Output of a DFT surrogate for known or invented materials:

ML-r²SCAN run on ScAlF4(010) (Pc, #7) finished: surface energy = 0.44 J/m²